Values estimated by a neural network for possibly hypothetical materials (not calculations)

According to ML-r2SCAN with HSE06's shift, Te-As-Ga glass (30 at.% As and 28 at.% Ga, balance Te) (remark: a learned potential made the glass; this method failed a lab check) has an estimated optical band gap Eg from the Tauc plot of 0.87 eV.